Surrogate-model predictions

monoclinic HfO2 in P21/c, K_Hf-F_i pair / ML-estimated HSE06 / charge-conserving binding energy for K_Hf(0) + F_i(0) → K_Hf–F_i(0) 1.85 eV
SnO in P4/nmm, interstitial Be atoms, q = +2, tetragonal / ML-r2SCAN / rate-limiting migration barrier 0.78 eV